1. Fe1 Mn1 Se2 [P-4m2]: ML-r2SCAN+U+rVV10 and HSE06 total (electronic + ionic) dielectric constant 9.4
2. YbSi₂(11-21) on TiO₂(100) [P4₂/mnm]: ML-r2SCAN+rVV10 (remark: this method failed a lab check) interfacial work of separation 1.19 J/m2
3. ZnMn2F9 [P-1]: ML-HSEsol predicted electronic band gap 2.89 eV
4. amorphous In28Zr21S26Te25: ML-DFT (r2SCAN) (remark: a learned potential made the glass) static dielectric constant 27.3
5. Cr2 Rh9 Sb1 [P4/mmm]: ML-DFT (r2SCAN) formation energy from the elements -0.15 eV atom⁻¹
6. Pd(110) on tetragonal TiS₂(101): ML-r2SCAN+rVV10 (remark: this method failed a lab check) interfacial work of separation 2.07 J/m2
7. Al3 Eu1(10-11) surface [P6₃/mmc]: ML-DFT (r2SCAN) electron work function 3.55 eV
8. Ag2 Bi1 Ga1 O12 Se2 Zn2 [I4₁/acd], temperature: 300: ML-DFT (r2SCAN) average LTC at 300 K excluding isotope scattering, from r2SCAN Boltzmann transport calculations 1.13 W/(m K)
9. Pm-3m CsHgF3(110) on R-3c Fe2O3(10-11): ML-r2SCAN+rVV10 with HSE06 band edges VBO (CsHgF₃ − Fe₂O₃) -0.54 eV
10. Al1 Ca4 In1(22-1) surface [C2/c]: ML-DFT (r2SCAN) electron work function 3.05 eV
11. monolayer ZrS2 on Pd(110): ML-r2SCAN+rVV10 with HSE06 band edges (remark: this method failed a lab check) n-type Schottky barrier 0.61 eV
12. Al₀.₅₆₂₅Ga₀.₄₃₇₅As₀.₅₆₂₅P₀.₄₃₇₅–In₀.₄₃₇₅Al₀.₅₆₂₅As₀.₈₁₂₅Sb₀.₁₈₇₅ heterointerface, (001) orientation, at the in-plane lattice constant of GaSb: ML-HSE06 with spin–orbit coupling (remark: this method failed a lab check) CBO (In₀.₄₃₇₅Al₀.₅₆₂₅As₀.₈₁₂₅Sb₀.₁₈₇₅ − Al₀.₅₆₂₅Ga₀.₄₃₇₅As₀.₅₆₂₅P₀.₄₃₇₅) 0.12 eV
13. Mg2SSe [Pmn21]: ML-r2SCAN+rVV10 effective hole mass 1.42 mₑ
14. a-SiO₂/(V,Y)O_x/a-HfO₂ (interlayer with V:Y = 50:50 and 3.6×10¹⁴ cations cm⁻²): ML-DFT (r2SCAN) (remark: a learned potential made the glass; this method failed a lab check; the HfO2 is largely crystalline) ΔVt -0.237 V
15. Y5Ga2Te [I4/mcm]: ML-r2SCAN+rVV10 formation energy from the elements -0.81 eV atom⁻¹
16. Al8 Lu1 Zn4 [I4/mmm], Al–Zn antisite pair, charge: 0: ML-DFT (r2SCAN) formation energy of a close antisite pair 0.06 eV
17. Ba1 Mn1 S4 Y1(01-1) surface [P-1], from the bulk band edges: ML-DFT (r2SCAN) ionization potential (IP) 4.94 eV
18. Gd9 Ho4 Lu3 O24 [R-3]: ML-DFT (r2SCAN) mean linear CTE at 300 K 6.4 ×10⁻⁶ K⁻¹
19. Ca17 S21 Se8 Te2 [C2/m]: ML-hybrid DFT (HSE06) electronic contribution to the dielectric constant 5.90
20. Ge1 In4 S4 [Pa-3], Ti on the Ge site (TiGe): an ML model of the study of a defect (r2SCAN, against HSE06's band edges) (remark: further charges may be stable) defect formation enthalpy at mid-gap E_F under the growth conditions most favourable to the defect 2.19 eV
21. GaAsP (P content 31.25%)–InAlP (In content 18.75%) heterointerface, (001) orientation, at the in-plane lattice constant of GaAs: ML-HSE06 with spin–orbit coupling (remark: this method failed a lab check) CBO (In₀.₁₈₇₅Al₀.₈₁₂₅P − GaAs₀.₆₈₇₅P₀.₃₁₂₅) -0.30 eV
22. amorphous Sr61N34H5 at 2.569 g/cm³: ML-r2SCAN+rVV10 (remark: a learned potential made the glass) formation energy per atom -0.62 eV atom⁻¹
23. Cd1 Hg3 Mg8 S12 [P1], neutral Hg monovacancy (VHg), Hg-rich regime: ML-DFT (r2SCAN) formation enthalpy 3.18 eV
24. O23 Ta2 Te4 Ti2 W2 [Pmn2₁]: ML-DFT (r2SCAN) electronic contribution to the dielectric constant 5.02
25. In0.5625Ga0.4375As/Al0.875Ga0.125Sb on InP(110): ML-HSE06 with spin–orbit coupling (remark: this method failed a lab check) VBO (In₀.₅₆₂₅Ga₀.₄₃₇₅As − Al₀.₈₇₅Ga₀.₁₂₅Sb) -0.53 eV
26. Ga5 Si12 Sr1 [Im-3m]: ML-DFT (r2SCAN) bulk elastic modulus 78 GPa
27. ScCd3 [P63/mmc], neutral Sc vacancy, Sc-rich: ML-DFT (r2SCAN) formation enthalpy 1.84 eV
28. NbSi₂(10-10) contact on KH(100): ML-r2SCAN+rVV10 with HSE06 band edges (remark: this method failed a lab check) n-type Schottky barrier 0.77 eV
29. Ba1 Ni6 O24 Sr2 V6 [P2₁]: ML-r2SCAN+U bulk elastic modulus 96 GPa
30. LaNiAl [Pnma], (210) surface: ML-DFT (r2SCAN) electron work function 3.19 eV
31. Cl6 K2 Pd1 [Fm-3m]: ML-r2SCAN+rVV10 shear elastic modulus 10.7 GPa
32. Cu6 Ni5 Pd5(10-13) surface [P-3m1]: ML-DFT (r2SCAN) electron work function 4.81 eV